Machine-learning estimates, not calculations

ML-estimated r2SCAN+rVV10 predicts that cubic LaNi2(110) on a cubic InAs(110) substrate (remark: this method failed a lab check: work of separation) has a work of separation W_sep of 2.15 J m⁻².

ML-estimated r2SCAN+rVV10 gives tetragonal Ba2HfS4(101) on a trigonal BaMg2Bi2(0001) substrate a work of separation W_sep of 0.8 J m⁻².

ML-estimated r2SCAN+rVV10 predicts that Pt3Sn(111) on Ta-terminated Ta2B(001) (remark: this method has passed no lab check, and failed one on pairs that react) has a work of separation W_sep of 4.79 J m⁻².

ML-estimated r2SCAN+rVV10 gives cubic Ta3Al2C(110) on a monoclinic NbAs2(20-1) substrate a work of separation W_sep of 2.99 J m⁻².

ML-estimated r2SCAN+rVV10 predicts that L12 NbRh3(111) on a L12 ScRh3(100) substrate has a work of separation W_sep of 4.63 J m⁻².

ML-estimated r2SCAN+rVV10 gives P63/mmc Tb(0001) on P63/mmc K3Bi(10-10) (remark: this method failed a lab check: work of separation) a work of separation W_sep of 0.74 J m⁻².

ML-estimated r2SCAN+rVV10 predicts that cubic ZnGa2O4(100) on a cubic NbRuSb(100) substrate has a work of separation W_sep of 2.39 J m⁻².

ML-estimated r2SCAN+rVV10 gives Im-3m W(111) on Fm-3m ZrB12(111) a work of separation W_sep of 5.58 J m⁻².

ML-estimated r2SCAN+rVV10 predicts that cubic InSb(100) on a tetragonal TeO2(101) substrate has a work of separation W_sep of 0.6 J m⁻².

ML-estimated r2SCAN+rVV10 gives hexagonal NiAs(10-10) on a cubic YPt3(110) substrate a work of separation W_sep of 2.88 J m⁻².

ML-estimated r2SCAN+rVV10 gives Pbcn Mo2C(010) on Fm-3m Th(110) a work of separation W_sep of 3.79 J m⁻².

ML-estimated r2SCAN+rVV10 gives I-43m Pd16S7(110) on Pm-3n Nb3Te(110) a work of separation W_sep of 4.77 J m⁻².